Estimates for ideal, clean interfaces

At the ML-predicted r2SCAN+rVV10 level, Cd(0001) on Al2O3(01−12) (corundum structure) (remark: this method failed a lab check: a work of adhesion's change between two substrates) shows a work of separation W_sep of 0.56 J m-2.
At the ML-predicted r2SCAN+rVV10 level, Fm-3m RbCl(100) on Fm-3m MnS(100) shows a work of separation W_sep of 0.32 J m-2.
According to ML-predicted r2SCAN+rVV10, GaAs (100) on PrSF (001) has a work of separation W_sep of 0.94 J m-2.
According to ML-predicted r2SCAN+rVV10, Bi (0001) on baddeleyite-structured HfO2 (−111) (remark: this method failed a lab check: a work of adhesion's change between two substrates) has a work of separation W_sep of 0.41 J m-2.
According to ML-predicted r2SCAN+rVV10, Ta2B (211) on Cu2GeTe3 (010) has a work of separation W_sep of 2.33 J m-2.
According to ML-predicted r2SCAN+rVV10, CoAl (110) on Ru (0001) has a work of separation W_sep of 4.61 J m-2.
According to ML-predicted r2SCAN+rVV10, Si (100) on CaHCl (001) has a work of separation W_sep of 0.38 J m-2.
According to ML-predicted r2SCAN+rVV10, Rh (001) on Si-terminated W5Si3 (110) (remark: this method has passed no lab check, and failed one on pairs that react) has a work of separation W_sep of 4.9 J m-2.
According to ML-predicted r2SCAN+rVV10, P63/mmc AuSn(10-11) on Pmn21 Ag3PS4(100) (remark: this method failed a lab check: work of separation) has a work of separation W_sep of 0.79 J m-2.
According to ML-predicted r2SCAN+rVV10, I4/mmm Hf3Te2(001) on Fm-3m Co(111) has a work of separation W_sep of 1.01 J m-2.
According to ML-predicted r2SCAN+rVV10, Ru (10-11) on RhF3 (01-12) (remark: this method failed a lab check: work of separation) has a work of separation W_sep of 2.01 J m-2.
At the ML-predicted r2SCAN+rVV10 level, NiSi (111) on AlNbO4 (110) (remark: this method failed a lab check: work of separation) shows a work of separation W_sep of 1.71 J m-2.
At the ML-predicted r2SCAN+rVV10 level, La (111) on InTaO4 (−111) (remark: this method failed a lab check: a work of adhesion's change between two substrates) shows a work of separation W_sep of 2.91 J m-2.
At the ML-predicted r2SCAN+rVV10 level, HfSi (210) on TiAl3 (112) shows a work of separation W_sep of 3.02 J m-2.
At the ML-predicted r2SCAN+rVV10 level, ScGe (111) on SrAgP (10-10) (remark: this method failed a lab check: work of separation) shows a work of separation W_sep of 1.01 J m-2.
At the ML-predicted r2SCAN+rVV10 level, Ni (111) on Zr-terminated SrZrO3 (010) (remark: this method failed a lab check: a work of adhesion's change between two substrates) shows a work of separation W_sep of 1.56 J m-2.
At the ML-predicted r2SCAN+rVV10 level, NbSi2 (10-10) on Ta2C (0001) shows a work of separation W_sep of 4.39 J m-2.
According to ML-predicted r2SCAN+rVV10, Ti2AlC (0001) on YRh2 (110) has a work of separation W_sep of 4.44 J m-2.
At the ML-predicted r2SCAN+rVV10 level, Ag2F (01-11) on Ir4Si5 (001) shows a work of separation W_sep of 2.45 J m-2.
According to ML-predicted r2SCAN+rVV10, NbIr3 (110) on Zr5Te4 (100) has a work of separation W_sep of 3.54 J m-2.
At the ML-predicted r2SCAN+rVV10 level, Pbcn V2C(110) on Fm-3m RbI(100) (remark: this method failed a lab check: work of separation) shows a work of separation W_sep of 0.6 J m-2.
According to ML-predicted r2SCAN+rVV10, Al (111) on baddeleyite-structured ZrO2 (−111) (remark: this method failed a lab check: a work of adhesion's change between two substrates) has a work of separation W_sep of 0.97 J m-2.
According to ML-predicted r2SCAN+rVV10, Mo (100) on SrSe (100) (remark: this method failed a lab check: work of separation) has a work of separation W_sep of 1.27 J m-2.
At the ML-predicted r2SCAN+rVV10 level, Au (001) on MgTiO3 (0001) (remark: this method failed a lab check: a work of adhesion's change between two substrates) shows a work of separation W_sep of 0.83 J m-2.
According to ML-predicted r2SCAN+rVV10, Mg (0001) on baddeleyite-structured HfO2 (111) (remark: this method failed a lab check: a work of adhesion's change between two substrates) has a work of separation W_sep of 0.84 J m-2.
According to ML-predicted r2SCAN+rVV10, CuAl2 (211) on PtCoO2 (0001) has a work of separation W_sep of 6.03 J m-2.
At the ML-predicted r2SCAN+rVV10 level, LaZn (110) on FePt (101) shows a work of separation W_sep of 3.14 J m-2.
According to ML-predicted r2SCAN+rVV10, TiAl3 (101) on CdAs2 (110) (remark: this method failed a lab check: work of separation) has a work of separation W_sep of 1.93 J m-2.
At the ML-predicted r2SCAN+rVV10 level, TaB2 (0001) on BiTi8O7 (010) shows a work of separation W_sep of 3.56 J m-2.
According to ML-predicted r2SCAN+rVV10, TaO2 (110) on ZrSiO4 (110) (remark: this method failed a lab check: work of separation) has a work of separation W_sep of 1.19 J m-2.
At the ML-predicted r2SCAN+rVV10 level, hexagonal La (0001) on TiAl (101) shows a work of separation W_sep of 2.4 J m-2.
According to ML-predicted r2SCAN+rVV10, P63/mmc Cr2AlC(0001) on P4/nmm CuMnAs(100) has a work of separation W_sep of 3.9 J m-2.